ML-DFT-r2SCAN predicts that the Mg-Ni-Zn compound MgNi4Zn (space group No. 216) has a bulk modulus B0 of 155 GPa.